| crystal | theory | remark | per-atom formation energy [eV/atom] |
|---|---|---|---|
| aluminum gallium tungsten indium oxide glass (Al0.31Ga0.28W0.21In0.2O1.815) | ML-r2SCAN+rVV10 | a learned potential made the glass | -2.3 |
| amorphous W63Co27P10 | ML-r²SCAN | a learned potential made the glass | 0.2 |
| Y15.5Si13.6P8.7O42.3N19.9 glass | ML-r2SCAN+rVV10 | a learned potential made the glass | -2.6 |
| amorphous Sn31W26Zn25Ge18 oxide | ML-r2SCAN+rVV10 | a learned potential made the glass | -1.9 |
| amorphous In42Zn37Sn21 oxide | ML-r2SCAN+rVV10 | a learned potential made the glass | -1.7 |
| Se-Ag-Ga glass (13 at.% Ag and 10 at.% Ga, balance Se) | ML-r2SCAN+rVV10 | a learned potential made the glass | -0.1 |
| amorphous Zn83Ga17 oxide | ML-r2SCAN+rVV10 | a learned potential made the glass | -1.6 |
| Ca-Zr-Ni-B glass (23 at.% Zr, 20 at.% Ni and 8 at.% B, balance Ca) | ML-r²SCAN | a learned potential made the glass | 0.0 |
| tantalum hafnium gallium oxide glass (Ta0.59Hf0.24Ga0.17O2.21) | ML-r2SCAN+rVV10 | a learned potential made the glass | -3.0 |
| Ge-Se-Al glass (41 at.% Se and 18 at.% Al, balance Ge) | ML-r2SCAN+rVV10 | a learned potential made the glass | -0.4 |
| Co-Zr-Si-Ta glass (11 at.% Zr, 10 at.% Si and 9 at.% Ta, balance Co) | ML-r²SCAN | a learned potential made the glass | -0.1 |
| Si0.462C0.204N0.333:H glass (7 at.% H, mass density 2.429 g cm⁻³) | ML-r2SCAN+rVV10 | a learned potential made the glass | -0.4 |
| Fe-Si-Ni glass (9 at.% Si and 5 at.% Ni, balance Fe) | ML-r²SCAN | a learned potential made the glass | 0.0 |
| amorphous Nb95As5 oxide | ML-r2SCAN+rVV10 | a learned potential made the glass | -2.8 |
| amorphous Co74Ti17Fe9 | ML-r²SCAN | a learned potential made the glass | 0.0 |
| tantalum strontium aluminum lanthanum oxide glass (Ta0.67Sr0.12Al0.11La0.1O2.11) | ML-r2SCAN+rVV10 | a learned potential made the glass | -3.2 |
| amorphous Sn70Mo18Ga12 oxide | ML-r2SCAN+rVV10 | a learned potential made the glass | -1.9 |
| Se-Ga-As glass (17 at.% Ga and 14 at.% As, balance Se) | ML-r2SCAN+rVV10 | a learned potential made the glass | -0.2 |
| amorphous Si26In8Te66 | ML-r2SCAN+rVV10 | a learned potential made the glass | 0.0 |
| amorphous Ti79Co21 oxynitride with 49% N | ML-r2SCAN+rVV10 | a learned potential made the glass | -2.1 |
| Si0.226C0.468N0.306:H glass (38 at.% H, mass density 2.054 g cm⁻³) | ML-r2SCAN+rVV10 | a learned potential made the glass | -0.3 |
| Ge-Te-Ga glass (43 at.% Te and 4 at.% Ga, balance Ge) | ML-r2SCAN+rVV10 | a learned potential made the glass | 0.1 |
| amorphous Ta83Nb17 oxide | ML-r2SCAN+rVV10 | a learned potential made the glass | -3.0 |
| Se-Hf-Si glass (29 at.% Hf and 13 at.% Si, balance Se) | ML-r2SCAN+rVV10 | a learned potential made the glass | -1.1 |
| hafnium sodium tungsten oxide glass (Hf0.48Na0.4W0.12O1.52) | ML-r2SCAN+rVV10 | a learned potential made the glass | -3.1 |
| germanium silicon scandium oxide glass (Ge0.45Si0.33Sc0.22O1.89) | ML-r2SCAN+rVV10 | a learned potential made the glass | -2.5 |
| amorphous W45B51Ta4 | ML-r²SCAN | a learned potential made the glass | 0.0 |
| magnesium barium silicon lead oxide glass (Mg0.69Ba0.21Si0.07Pb0.03O1.07) | ML-r2SCAN+rVV10 | a learned potential made the glass | -2.9 |
| Co-Mo-Y glass (26 at.% Mo and 6 at.% Y, balance Co) | ML-r²SCAN | a learned potential made the glass | 0.2 |
| amorphous Ge32Sb35Te33 | ML-r2SCAN+rVV10 | a learned potential made the glass | 0.1 |
| amorphous N64Al36 at 2.986 g/cm³ | ML-r2SCAN+rVV10 | a learned potential made the glass | -0.8 |
| (Ge0.57Si0.32Zr0.11)O2 glass | ML-r2SCAN+rVV10 | a learned potential made the glass | -2.3 |